Machine-learning estimates, not calculations

NdGa2(0001) deposited on MgCl2(0001) / ML-predicted r²SCAN+rVV10 (remark: this method failed a lab check: work of separation) / work of separation: 0.5 J m⁻²
In(110) deposited on CuGaSe2(101) / ML-predicted r²SCAN+rVV10 (remark: this method failed a lab check: work of separation) / work of separation: 0.8 J m⁻²